| compound | space group | system | method | remark | result |
|---|---|---|---|---|---|
| Fr₂TiF₅ (francium titanium fluoride) | Pmmm, #47 | - | ML-r2SCAN+U and HSE06 | - | ion-clamped dielectric constant 2.30 |
| Pd₃In/ZrO₂ | - | - | ML-r2SCAN | a learned potential made the glass | rigid work of separation 0.90 J m-2 |
| WTi₃N₆ (tungsten titanium nitride) | R3, #146 | - | ML-r2SCAN | - | estimated band-gap energy 1.23 eV |
| Cs₃ReO₅ (cesium rhenium oxide) | P2₁2₁2₁, #19 | - | ML-r2SCAN | - | ion-clamped dielectric constant 2.94 |
| CsZnCl₃ (cesium zinc chloride) | Pnma, #62 | (011) slab | ML-r2SCAN+rVV10 | - | surface energy σ 0.25 J m-2 |
| Ti5Ni6Zn | Immm | (123) surface | ML-r2SCAN | - | electron work function 4.21 eV |
| Ti₇Ge₁₆PuO₄₈ (100) | P2, #3 | - | ML-r2SCAN | - | surface energy σ 0.87 J m-2 |
| Cd₀.₉Hf₀.₁O₁.₁ gate dielectric on ML WSe₂ | - | - | ML-r2SCAN with hybrid band edges | a learned potential made the glass; this method failed a lab check | electron barrier height -0.73 eV |